{"compound": "CrSi on Ge(111)", "method": "ML-r2SCAN", "interfacial energy σ [J/m²]": 1.55}
{"compound": "orthorhombic CsRb2AgS2", "space_group": "Pnnm", "system": "neutral sulfur monovacancy (VS), S-rich conditions", "method": "ML-r2SCAN", "E_form [eV]": 3.26}
{"compound": "HfCoMo2", "space_group": "P4/mmm", "system": "(212) surface", "method": "ML-r2SCAN", "electron work function [eV]": 3.91}
{"compound": "Si0.84Ga0.16O0.82N0.73 glass", "method": "ML-r2SCAN+rVV10", "remark": "a learned potential made the glass", "per-atom formation energy [eV/atom]": -1.87}
{"compound": "monolayer antimonene on Ag(111)", "method": "ML-r2SCAN+rVV10", "ideal work of separation (unrelaxed) [J/m²]": 0.90}
{"compound": "Al0.4375Ga0.5625P0.6875Sb0.3125–Si1−xGex (x = 0.25) heterointerface on GaAs(001)", "method": "ML-HSE06 with spin–orbit coupling", "remark": "this method failed a lab check", "band offset CBM(second layer) − CBM(first layer) [eV]": -0.55}
{"compound": "monoclinic CoFeO2(OH)2", "space_group": "C2/m", "method": "ML-HSE06", "predicted bandgap [eV]": 2.88}
{"compound": "monoclinic YIrS3", "space_group": "P2_1/c", "system": "neutral iridium monovacancy (VIr), Ir-rich conditions", "method": "ML-r2SCAN+rVV10", "E_form [eV]": 1.91}
{"compound": "6H-SiC(0001)/ErAu interface", "method": "ML-r2SCAN", "interfacial energy σ [J/m²]": 1.51}
{"compound": "β-Ga2O3–β-Al0.75In0.5Ga0.75O3 heterointerface on β-Al0.5In0.5GaO3(−201)", "method": "an ML model of a dielectric-dependent hybrid with spin–orbit coupling", "remark": "this method failed a lab check", "band offset CBM(second layer) − CBM(first layer) [eV]": 0.38}
{"compound": "monoclinic MnClBr", "space_group": "P2_1/c", "method": "ML-r2SCAN+U+rVV10", "effective mass (holes) [mₑ]": 2.84}
{"compound": "K0.5Na0.5Ta0.25Nb0.75O3–CaxPb1−xZrO3 (x = 0.5) heterointerface on SrZr0.5Sn0.5O3(001)", "method": "an ML model of a dielectric-dependent hybrid with spin–orbit coupling", "remark": "this method failed a lab check", "band offset VBM(first layer) − VBM(second layer) [eV]": -0.72}
{"compound": "PbTixGe1−xO3 (x = 0.25)–SrSnO3 heterointerface on SrTiO3(001)", "method": "an ML model of a dielectric-dependent hybrid with spin–orbit coupling", "remark": "this method failed a lab check", "band offset CBM(second layer) − CBM(first layer) [eV]": 0.46}
{"compound": "P-3m1 Ta2C(01-11)/P6_3/mmc BaAgSb(0001) Schottky contact", "method": "ML-r2SCAN+rVV10 with HSE06 band edges", "remark": "this method failed a lab check", "Schottky barrier to the conduction band [eV]": 0.83}
{"compound": "amorphous Sb43Ge17Se40", "method": "ML-r2SCAN+rVV10", "remark": "a learned potential made the glass", "density ρ [g/cc]": 5.35}
{"compound": "monoclinic cesium metavanadate", "space_group": "P2_1/c", "system": "calculated at 300 K", "method": "ML-r2SCAN", "monoisotopic lattice thermal conductivity [W m⁻¹ K⁻¹]": 0.69}
{"compound": "film of Ta3W on amorphous ZrO2, with 7 O/nm² at the interface", "method": "ML-r2SCAN", "remark": "a learned potential made the glass", "work of separation W_sep without relaxation [J/m²]": 3.18}
{"compound": "amorphous In40Ga31Sn29 oxide", "method": "ML-r2SCAN", "remark": "a learned potential made the glass", "static dielectric constant": 14.5}
{"compound": "monoclinic C8H6Cl2Cu2N4", "space_group": "P2_1/c", "method": "ML-HSE06", "predicted bandgap [eV]": 1.76}
{"compound": "trigonal Ti3MoIn2", "space_group": "P-3m1", "method": "ML-r2SCAN, quasi-harmonic to first order", "mean linear thermal expansion coefficient at room temperature from r2SCAN [ppm/K]": 9.0}
{"compound": "SrMg5Sn3N8", "space_group": "P1", "method": "ML-r2SCAN", "bulk modulus B [GPa]": 116}
{"compound": "rhombohedral CaCoAsF", "space_group": "R-3m", "method": "ML-r2SCAN+rVV10", "predicted bandgap [eV]": 0.11}
{"compound": "CaBiN", "space_group": "Cmcm", "method": "ML-r2SCAN", "electron-phonon resistivity at 300 K [μΩ cm]": 27.3}
{"compound": "La2Pt3GaSi4", "space_group": "P-4m2", "method": "ML-r2SCAN", "bulk modulus B [GPa]": 138}